{"formula": "Rb6LiTl2ReO10", "sg": "C2/c", "case": "temperature: 300", "xc": "ML-r2SCAN", "direction-averaged phonon thermal conductivity of the isotopically pure crystal at room temperature from the Boltzmann transport equation with r2SCAN [W m⁻¹ K⁻¹]": 0.84}
{"formula": "CsTlCuVTe4", "sg": "P1, #1", "xc": "ML-r²SCAN+rVV10", "direction-averaged phonon thermal conductivity of the isotopically pure crystal at room temperature from the Boltzmann transport equation with r2SCAN [W m⁻¹ K⁻¹]": 0.287}
{"formula": "YbGa3(YO3)4", "sg": "R32", "case": "at 300 K", "xc": "ML-r2SCAN", "κL (isotopically pure) [W m⁻¹ K⁻¹]": 2.73}
{"formula": "Mg2CdTe3", "sg": "Imm2", "case": "temperature: 300", "xc": "ML-r²SCAN+rVV10", "direction-averaged phonon thermal conductivity of the isotopically pure crystal at room temperature from the Boltzmann transport equation with r2SCAN [W m⁻¹ K⁻¹]": 5.9}
{"formula": "HgZnO2", "sg": "R-3m, #166", "case": "temperature: 300", "xc": "ML-r2SCAN", "direction-averaged phonon thermal conductivity of the isotopically pure crystal at room temperature from the Boltzmann transport equation with r2SCAN [W m⁻¹ K⁻¹]": 8.3}
{"formula": "MnSb2O5", "sg": "P42/mbc, #135", "case": "300 K", "xc": "ML-r²SCAN+U", "κL (isotopically pure) [W m⁻¹ K⁻¹]": 2.50}
{"formula": "Tl3P11", "sg": "Pbcn", "case": "at 300 K", "xc": "ML-r²SCAN+rVV10", "κL (isotopically pure) [W m⁻¹ K⁻¹]": 0.50}
{"formula": "MnP2O6", "sg": "C2/c, #15", "case": "300 K", "xc": "ML-r²SCAN+U", "κL (isotopically pure) [W m⁻¹ K⁻¹]": 2.18}
{"formula": "BaSr4CaP4", "sg": "R3m, #160", "case": "temperature: 300", "xc": "ML-r²SCAN+rVV10", "direction-averaged phonon thermal conductivity of the isotopically pure crystal at room temperature from the Boltzmann transport equation with r2SCAN [W m⁻¹ K⁻¹]": 1.60}
{"formula": "PbMgOCl2", "sg": "P21/c, #14", "case": "300 K", "xc": "ML-r2SCAN", "κL (isotopically pure) [W m⁻¹ K⁻¹]": 1.23}
{"formula": "Na3Li2Ca5P5", "sg": "C2/m, #12", "xc": "ML-r2SCAN", "direction-averaged phonon thermal conductivity of the isotopically pure crystal at room temperature from the Boltzmann transport equation with r2SCAN [W m⁻¹ K⁻¹]": 1.99}
{"formula": "Pb4Sn2Ta2O13", "sg": "C2221", "case": "temperature: 300", "xc": "ML-r2SCAN", "direction-averaged phonon thermal conductivity of the isotopically pure crystal at room temperature from the Boltzmann transport equation with r2SCAN [W m⁻¹ K⁻¹]": 1.03}
{"formula": "BaYAgTe2Se", "sg": "Cmcm, #63", "case": "300 K", "xc": "ML-r²SCAN+rVV10", "κL (isotopically pure) [W m⁻¹ K⁻¹]": 1.89}
{"formula": "Rb2FeF5", "sg": "Pnma, #62", "case": "300 K", "xc": "ML-r²SCAN+U", "κL (isotopically pure) [W m⁻¹ K⁻¹]": 0.95}
{"formula": "Fr2CdSn", "sg": "Cmcm", "case": "temperature: 300", "xc": "ML-r²SCAN+rVV10", "direction-averaged phonon thermal conductivity of the isotopically pure crystal at room temperature from the Boltzmann transport equation with r2SCAN [W m⁻¹ K⁻¹]": 0.45}
{"formula": "Ru2Se3S", "sg": "P-3m1", "case": "temperature: 300", "xc": "ML-r²SCAN+rVV10", "direction-averaged phonon thermal conductivity of the isotopically pure crystal at room temperature from the Boltzmann transport equation with r2SCAN [W m⁻¹ K⁻¹]": 22.9}
{"formula": "ScOCl", "sg": "P4/nmm, #129", "case": "300 K", "xc": "ML-r2SCAN", "κL (isotopically pure) [W m⁻¹ K⁻¹]": 6.6}
{"formula": "Ba2CuInS4", "sg": "P21/m, #11", "xc": "ML-r²SCAN+rVV10", "direction-averaged phonon thermal conductivity of the isotopically pure crystal at room temperature from the Boltzmann transport equation with r2SCAN [W m⁻¹ K⁻¹]": 0.99}
{"formula": "BeGa2GeN4", "sg": "I-42m", "case": "temperature: 300", "xc": "ML-r²SCAN+rVV10", "direction-averaged phonon thermal conductivity of the isotopically pure crystal at room temperature from the Boltzmann transport equation with r2SCAN [W m⁻¹ K⁻¹]": 94}
{"formula": "Gd6V3Mo2Se4O6", "sg": "P-1, #2", "case": "300 K", "xc": "ML-r2SCAN", "κL (isotopically pure) [W m⁻¹ K⁻¹]": 4.6}
{"formula": "Mg4Te3S", "sg": "Pmm2", "xc": "ML-r²SCAN+rVV10", "direction-averaged phonon thermal conductivity of the isotopically pure crystal at room temperature from the Boltzmann transport equation with r2SCAN [W m⁻¹ K⁻¹]": 8.6}
{"formula": "NaLi2LaP2", "sg": "P-3m1, #164", "xc": "ML-r2SCAN", "direction-averaged phonon thermal conductivity of the isotopically pure crystal at room temperature from the Boltzmann transport equation with r2SCAN [W m⁻¹ K⁻¹]": 3.12}
{"formula": "Gd3TlO6", "sg": "R-3, #148", "xc": "ML-r2SCAN", "direction-averaged phonon thermal conductivity of the isotopically pure crystal at room temperature from the Boltzmann transport equation with r2SCAN [W m⁻¹ K⁻¹]": 6.6}
{"formula": "Li12NbRuO10", "sg": "Ama2, #40", "xc": "ML-r2SCAN", "direction-averaged phonon thermal conductivity of the isotopically pure crystal at room temperature from the Boltzmann transport equation with r2SCAN [W m⁻¹ K⁻¹]": 3.7}